PoSb4Se7 [P-3m1], (10-13) surface
functional: ML-r²SCAN+rVV10
E_surf: 0.36 J/m^2

MoBi2(10-12) surface [P63/mmc, No. 194]
functional: ML-DFT (r2SCAN)
E_surf: 0.45 J/m^2

Be2O(BrO3)2 [Pa-3], (100) surface
functional: ML-DFT (r2SCAN)
E_surf: 0.20 J/m^2

HoAl2(10-13) surface [P6/mmm, No. 191]
functional: ML-DFT (r2SCAN)
E_surf: 1.41 J/m^2